## Al0.375Ga0.625P/In0.5Ga0.5P on GaP(001)
ML-HSE06 + SOC results
remark: this method failed a lab check
conduction band offset Ec(In0.5Ga0.5P) − Ec(Al0.375Ga0.625P): 0.0 eV

## GaPSb (Sb fraction 0.625)/Hg0.3125Zn0.6875Se0.6875Te0.3125 grown on InP(001)
ML-HSE06 + SOC results
remark: this method failed a lab check
conduction band offset Ec(Hg0.3125Zn0.6875Se0.6875Te0.3125) − Ec(GaP0.375Sb0.625): -0.5 eV

## InP/InAsP (P fraction 0.8125) grown on GaAs(001)
ML-HSE06 + SOC results
remark: this method failed a lab check
conduction band offset Ec(InAs0.1875P0.8125) − Ec(InP): -0.1 eV

## AlGaN (Al fraction 0.75)/MgZnO (Mg fraction 0.125) grown on GaN(0001)
ML-HSE06 + SOC results
remark: this method failed a lab check
conduction band offset Ec(Mg0.125Zn0.875O) − Ec(Al0.75Ga0.25N): -1.1 eV

## InAlAs (In fraction 0.75)/AlAsSb (Sb fraction 0.4375) grown on In0.625Al0.375As(001)
ML-HSE06 + SOC results
remark: this method failed a lab check
conduction band offset Ec(AlAs0.5625Sb0.4375) − Ec(In0.75Al0.25As): 0.7 eV

## In0.1875Al0.125Ga0.6875As0.9375P0.0625/AlAsP (P fraction 0.75) grown on AlAs(001)
ML-HSE06 + SOC results
remark: this method failed a lab check
conduction band offset Ec(AlAs0.25P0.75) − Ec(In0.1875Al0.125Ga0.6875As0.9375P0.0625): -0.2 eV

## GaAs0.125Sb0.875/AlAs0.25Sb0.75 on GaSb(110)
ML-HSE06 + SOC results
remark: this method failed a lab check
conduction band offset Ec(AlAs0.25Sb0.75) − Ec(GaAs0.125Sb0.875): 0.6 eV

## ZnO/InAlN (In fraction 0.125) grown on ZnO(0001)
ML-HSE06 + SOC results
remark: this method failed a lab check
conduction band offset Ec(In0.125Al0.875N) − Ec(ZnO): 1.0 eV

## GaAsP (P fraction 0.75)/AlAsP (P fraction 0.25) grown on GaAs(110)
ML-HSE06 + SOC results
remark: this method failed a lab check
conduction band offset Ec(AlAs0.75P0.25) − Ec(GaAs0.25P0.75): -0.1 eV

## CdTe/HgZnTe (Hg fraction 0.625) grown on MgTe(001)
ML-HSE06 + SOC results
remark: this method failed a lab check
conduction band offset Ec(Hg0.625Zn0.375Te) − Ec(CdTe): -0.6 eV

## InGaAs (In fraction 0.125)/ZnMgS (Zn fraction 0.1875) grown on Ge(110)
ML-HSE06 + SOC results
remark: this method failed a lab check
conduction band offset Ec(Zn0.1875Mg0.8125S) − Ec(In0.125Ga0.875As): 0.5 eV

## In0.4375Al0.5625As/Zn0.1875Cd0.8125S on AlAs(001)
ML-HSE06 + SOC results
remark: this method failed a lab check
conduction band offset Ec(Zn0.1875Cd0.8125S) − Ec(In0.4375Al0.5625As): -0.7 eV

## GaAs0.1875Sb0.8125/GaSb on In0.75Al0.25As(001)
ML-HSE06 + SOC results
remark: this method failed a lab check
conduction band offset Ec(GaSb) − Ec(GaAs0.1875Sb0.8125): 0.2 eV

## Zn0.0625Mg0.9375S0.6875Te0.3125/Al0.25Ga0.75As0.5Sb0.5 grown on InAs(001)
ML-HSE06 + SOC results
remark: this method failed a lab check
conduction band offset Ec(Al0.25Ga0.75As0.5Sb0.5) − Ec(Zn0.0625Mg0.9375S0.6875Te0.3125): -0.5 eV

## In0.5Ga0.5P/In0.6875Al0.3125P on GaAs(110)
ML-HSE06 + SOC results
remark: this method failed a lab check
conduction band offset Ec(In0.6875Al0.3125P) − Ec(In0.5Ga0.5P): 0.0 eV

## InGaAs (In fraction 0.75)/In0.1875Al0.8125As0.625Sb0.375 grown on GaAs0.125Sb0.875(001)
ML-HSE06 + SOC results
remark: this method failed a lab check
conduction band offset Ec(In0.1875Al0.8125As0.625Sb0.375) − Ec(In0.75Ga0.25As): 1.1 eV

## CdSSe (Se fraction 0.3125)/ZnS0.75Se0.0625Te0.1875 grown on Si(110)
ML-HSE06 + SOC results
remark: this method failed a lab check
conduction band offset Ec(ZnS0.75Se0.0625Te0.1875) − Ec(CdS0.6875Se0.3125): 0.8 eV

## InGaP (In fraction 0.25)/AlAsP (P fraction 0.1875) grown on InP(001)
ML-HSE06 + SOC results
remark: this method failed a lab check
conduction band offset Ec(AlAs0.8125P0.1875) − Ec(In0.25Ga0.75P): 0.0 eV

## In0.25Al0.75P0.4375Sb0.5625/In0.75Ga0.25As on In0.625Al0.375As(001)
ML-HSE06 + SOC results
remark: this method failed a lab check
conduction band offset Ec(In0.75Ga0.25As) − Ec(In0.25Al0.75P0.4375Sb0.5625): -1.0 eV

## Cd0.0625Mg0.9375S0.75Te0.25/AlGaAs (Al fraction 0.1875) grown on GaAs0.125P0.875(110)
ML-HSE06 + SOC results
remark: this method failed a lab check
conduction band offset Ec(Al0.1875Ga0.8125As) − Ec(Cd0.0625Mg0.9375S0.75Te0.25): 0.2 eV

## GaAs0.6875Sb0.3125/In0.5Ga0.5As0.6875P0.3125 on InP(001)
ML-HSE06 + SOC results
remark: this method failed a lab check
conduction band offset Ec(In0.5Ga0.5As0.6875P0.3125) − Ec(GaAs0.6875Sb0.3125): -0.1 eV

## AlP/Hg0.25Cd0.125Mg0.625S grown on GaAs0.5P0.5(001)
ML-HSE06 + SOC results
remark: this method failed a lab check
conduction band offset Ec(Hg0.25Cd0.125Mg0.625S) − Ec(AlP): -0.2 eV

## AlP/AlSb on GaAs(001)
ML-HSE06 + SOC results
remark: this method failed a lab check
conduction band offset Ec(AlSb) − Ec(AlP): 0.2 eV

## AlP/AlAs0.5625P0.4375 on MgS0.6875Se0.3125(110)
ML-HSE06 + SOC results
remark: this method failed a lab check
conduction band offset Ec(AlAs0.5625P0.4375) − Ec(AlP): 0.2 eV